Properties predicted by machine learning for known or invented materials (not first-principles results)

formula	space group	theory	electron effective mass m* [m₀]
HfZnBa2Te5	Cmc21, No. 36	ML-r²SCAN+rVV10	0.4
C8H12CdN8O4	P21/c	ML-r²SCAN+rVV10	8
BeBaB4O8	P21, No. 4	ML-r2SCAN	0.6
IrCrK8O10	I4, No. 79	ML-r2SCAN	23
TiGdBa3S6	Pm-3, No. 200	ML-r²SCAN+rVV10	1.9
MnCaRb2Br6	P4cc, No. 103	ML-r²SCAN+rVV10	2.1
MoCa3Ba3S3O18	P1, No. 1	ML-r2SCAN	18
LaRbSe4	P4/nbm, No. 125	ML-r²SCAN+rVV10	0.6
Ag2CaSnTe2S2	C2	ML-r²SCAN+rVV10	0.26
C24H20N2O12	P-1, No. 2	ML-r²SCAN+rVV10	7
In5Cs3Sb3As3	R-3m, No. 166	ML-HSE06 with spin-orbit coupling where it matters, over all directions	0.09
CoC2O4·2H2O	C2/c, No. 15	ML-r²SCAN+U	5
Be7BO7N	P3m1, No. 156	ML-r2SCAN	0.6
In4Ba2Si9As8O45	C2/c, No. 15	ML-r2SCAN	0.6
Ra3P2S8	P-3m1, No. 164	ML-r²SCAN+rVV10	0.5
Ba5GdZr2NbO13	P2/c	ML-r2SCAN	0.9